TlTaV2O8 [No. 62]; ML-r2SCAN; effective hole mass 6.0 m₀
Fr4CaPbI8 [No. 110]; ML-r2SCAN+rVV10; effective hole mass 1.64 m₀
HgGa4Sb4Te [P1]; ML-r2SCAN+rVV10; effective hole mass 0.295 m₀
KLuNiO3 [No. 63]; ML-r2SCAN+U; effective hole mass 3.12 m₀
Mg3Ge2O5(OH)4 [No. 157]; ML-r2SCAN+rVV10; effective hole mass 4.7 m₀
Mg7NiW6O22 [No. 156]; ML-r2SCAN; effective hole mass 7.6 m₀
Y2O2(SeO3) [Pc]; ML-r2SCAN; effective hole mass 4.3 m₀
AgGaSSe [No. 24]; ML-HSE06 with spin-orbit coupling where it matters, averaged at 300 K, over all directions; HSE06 mean hole effective mass mh* 0.85 m₀
NaH4F5 [No. 88]; ML-r2SCAN; effective hole mass 18.0 m₀
Hg2CdS3 [No. 18]; ML-r2SCAN; effective hole mass 1.00 m₀
Nd2TaGaRh2O10 [No. 62]; ML-r2SCAN; effective hole mass 3.5 m₀
Li2Ac2MgBiH7 [No. 12]; ML-r2SCAN; effective hole mass 0.62 m₀
C30H28N4 [No. 80]; ML-r2SCAN+rVV10; effective hole mass 7.8 m₀
Cs12FeO20 [No. 23]; ML-r2SCAN+U; effective hole mass 11.6 m₀
Y6NiSn2S14 [No. 143]; ML-r2SCAN; effective hole mass 4.7 m₀
Rb2LiTaNi2S6 [P312]; ML-r2SCAN+U+rVV10; avg. mh* 2.83 m₀
KLiO [No. 62]; ML-r2SCAN; effective hole mass 6.5 m₀
Ba2Si2Pb3O11 [No. 12]; ML-r2SCAN; effective hole mass 3.5 m₀
MnNbCl6 [P312]; ML-r2SCAN; effective hole mass 5.6 m₀
InGa2P3 [Cmc21]; ML-r2SCAN+rVV10; effective hole mass 0.54 m₀
Al3RhS6 [R3]; ML-r2SCAN+rVV10; effective hole mass 1.30 m₀
C6H15ClN2O [No. 4]; ML-r2SCAN+rVV10; effective hole mass 10.8 m₀
Bi2MnPtO6 [R3]; ML-r2SCAN+U; effective hole mass 3.12 m₀
AcZrCu2Si4BrN8 [No. 11]; ML-r2SCAN; effective hole mass 1.84 m₀
Na2ReBr6 [No. 148]; ML-r2SCAN+rVV10; effective hole mass 2.86 m₀
Na7Cd4As7Se8S10 [No. 160]; ML-r2SCAN; effective hole mass 2.13 m₀
GaTiAsO6 [No. 30]; ML-r2SCAN+rVV10; effective hole mass 2.65 m₀
RbCuInF6 [No. 62]; ML-r2SCAN; effective hole mass 20.1 m₀
BiSiO3 [No. 162]; ML-r2SCAN; effective hole mass 0.38 m₀
SrCo2Sn4O11 [No. 15]; ML-r2SCAN+U; effective hole mass 8.9 m₀
RbPb(CO3)F [P-6m2]; ML-r2SCAN; effective hole mass 1.13 m₀
RbMnZrF7 [No. 4]; ML-r2SCAN+U; effective hole mass 48 m₀